A fitted model's guesses for known or invented materials.

When Zr5Ru3 (P4/mmm) is calculated with ML-DFT (r2SCAN), the Young's modulus is 190 GPa.